Estimates for ideal, clean interfaces

{"compound": "ScNi2(110) [Fd-3m]/CoSi2(111) [Fm-3m]", "method": "ML-r2SCAN+rVV10", "work of separation [J/m²]": 4.35}